Hf15.2La14.4Al7.4O63 glass; ML-r2SCAN with HSE06's shift (remark: a learned potential made the glass; this method failed a lab check); predicted Tauc gap: 5.6 eV
Ge29Si2.7La2O66.3 glass; ML-r2SCAN with HSE06's shift (remark: a learned potential made the glass; this method failed a lab check); predicted Tauc gap: 4.9 eV
Hf32.7Si5.3O34.1N27.9 glass; ML-r2SCAN with HSE06's shift (remark: a learned potential made the glass; this method failed a lab check); predicted Tauc gap: 3.5 eV
indium-germanium-sulfur glass (12 at.% In, 26 at.% Ge and 62 at.% S); ML-r2SCAN with HSE06's shift (remark: a learned potential made the glass; this method failed a lab check); predicted Tauc gap: 2.1 eV